These calculated values have been blurred a little, so none is exact

approximate DFT-HSE06 run on m-HfO2, lanthanum–sulfur defect pair (La_Hf–S_O) (remark: a level of La_Hf–S_O may be missing) finished: (+/−) CTL above the VBM = 2.27 eV